Task: estimate the ML-r2SCAN+rVV10 result for non-crystalline Zn0.54Sn0.28In0.18O1.37 (remark: a learned potential made the glass).
Answer: gravimetric density 6.26 g/cm^3

Q: What does ML-DFT-r2SCAN give for hexagonal LaIn3Mg2 [P6/mmm, #191]?
A: The estimated band-gap energy is 0.00 eV.

Q: What does an ML model of a dielectric-dependent hybrid + SOC give for a KTa0.25Nb0.75O3/LaAl0.5Sc0.5O3 heterostructure, pseudomorphic on KNbO3(001) (remark: this method failed a lab check)?
A: The CBM of the second layer relative to the first layer is 3.23 eV.

Q: What does an ML model of a dielectric-dependent hybrid + SOC give for a β-(Al0.75Ga0.25)2O3/β-Al1.25In0.25Ga0.5O3 heterostructure, pseudomorphic on β-Al0.5Ga1.5O3(010) (remark: this method failed a lab check)?
A: The CBM of the second layer relative to the first layer is -0.79 eV.

Task: estimate the ML-DFT-r2SCAN result for tetragonal Zn3Fe6Ni7 [P-4m2, #115].
Answer: shear modulus 67 GPa

Q: What does ML-r2SCAN on a learned potential's paths give for C migration by the vacancy mechanism in VC2 [R-3m] (path: the easiest)?
A: The activation barrier for hopping is 1.10 eV.

Task: estimate the ML-r2SCAN+U result for monoclinic RbLiUCl5 [C2/c, #15].
Answer: effective mass (holes) 23.2 m_0

Q: What does ML-r2SCAN+rVV10 give for 1L PdS2 supported on ZrSiTe?
A: The work per unit area to rigidly separate the interface is 0.27 J/m².

Task: estimate the ML-r2SCAN+rVV10 result for rhombohedral Ca3GeSe3S [R3m, #160].
Answer: bulk modulus B0 51.8 GPa

Task: estimate the ML-DFT-r2SCAN result for tetragonal BeCd2HgTe4 [I-42m, #121].
Answer: electronic contribution to the dielectric constant from r2SCAN 8.5

Task: estimate the ML-DFT-r2SCAN result for Sc3Au on a ZrO2 substrate (remark: a learned potential made the glass; this method failed a lab check).
Answer: effective work function (EWF) 3.59 eV

Task: estimate the ML-DFT-r2SCAN result for the Ni–Ga exchange defect in hexagonal NiPd2GaTe2 [P63/mmc, #194] (charge: 0).
Answer: antisite pair formation energy (nearby sites) 1.66 eV